Surrogate-model predictions

formula & symmetry & case & method & remark & result \\
\hline
wurtzite GaN & P63mc & Ta on Ga's site next to interstitial Ga & estimated HSE06 & - & binding energy (Ta$_\text{Ga}^{1+}$ + Ga$_\text{i}^{1+}$ ⇌ (Ta$_\text{Ga}$–Ga$_\text{i}$)$^{2+}$, positive = bound) 0.54 eV \\
rutile SnO2 & P42/mnm & Al on Sn's site next to Sc on Sn's site & ML-estimated HSE06 & - & binding energy (Al$_\text{Sn}^{1-}$ + Sc$_\text{Sn}^{1-}$ ⇌ (Al$_\text{Sn}$–Sc$_\text{Sn}$)$^{2-}$, positive = bound) -0.35 eV \\
CuAu-type GaInAs$_2$ & - & Be–Mo complex (Be$_\text{i}$–Mo$_\text{In}$), ordered arrangement of the alloy atoms & surrogate HSE06 & shallow levels aren't counted & (1+/0) donor level above the valence band 0.61 eV \\
m-hafnium oxide & - & vacancy–B complex (Vac$_\text{O}$–B$_\text{Hf}$) & surrogate HSE06 & - & binding energy (neutral defects, positive = bound) 4.14 eV \\